ML-r2SCAN+U gives KSr$_{14}$Sc$_{7}$CoW$_{7}$O$_{44}$ [P$\bar{1}$] (temp. 300 K) an isotopically pure κ$_{ph}$ of 2.99 W/mK.